Properties predicted by machine learning (not calculations)

Q: What does ML-DFT-r2SCAN give for Nb<sub>2</sub>Ni<sub>3</sub>Si [R-3m, no. 166]?
A: The Curie Weiss temperature is 539 K.

Q: What does ML-DFT-r2SCAN give for ScZr<sub>2</sub>Pt<sub>2</sub> [P4/mbm, no. 127]?
A: The width of hyperbolic range is 0.000 eV.